Surrogate-model predictions

## wurtzite GaN in P63mc, In on Ga's site next to interstitial Co
ML-predicted HSE06 hybrid DFT results
remark: shallow levels aren't counted
E_c − ε(3+/2+): 3.11 eV

## 2H-MoS2 in P63/mmc, Mg on Mo's site next to Zr on Mo's site
ML-predicted HSE06 hybrid DFT results
remark: shallow levels aren't counted
ε(1-/2-) − E_v: 0.26 eV

## monoclinic hafnium oxide in No. 14, complex formed by an yttrium-on-hafnium substitution and a nickel interstitial
estimated HSE06 hybrid DFT results
E_b for (Y_Hf–Ni_i)^1+ formed from Y_Hf^1- + Ni_i^2+ (energy cost of separating the pair): 0.68 eV

## beta-Ga2O3 in C2/m, B on Ga's site next to Hf on Ga's site
ML-estimated HSE06 hybrid DFT results
E_b for Fermi level in the middle of the gap (energy cost of separating the pair): 0.19 eV

## InGaZnO4 (IGZO) in No. 10, complex formed by a strontium-on-indium substitution and a titanium-on-indium substitution, long-range-ordered alloy
ML-estimated HSE06 hybrid DFT results
E_b for (Sr_In–Ti_In)^1+ formed from Sr_In^0 + Ti_In^1+ (energy cost of separating the pair): 0.29 eV

## CaF2 (calcium fluoride) in No. 225, complex formed by a strontium-on-calcium substitution and a nitrogen interstitial
ML-predicted HSE06 hybrid DFT results
remark: shallow levels aren't counted
ε(1+/0) − E_v: 3.69 eV

## alpha-quartz silica, complex formed by a tin-on-silicon substitution and the silicon vacancy
ML-estimated HSE06 hybrid DFT results
E_b for (Sn_Si–V_Si)^1- formed from Sn_Si^0 + V_Si^1- (energy cost of separating the pair): 2.68 eV

## 4H-silicon carbide, complex formed by a gold-on-carbon substitution and a nitrogen interstitial
ML-HSE06 hybrid DFT results
remark: shallow levels aren't counted
E_c − ε(1+/0): 2.2 eV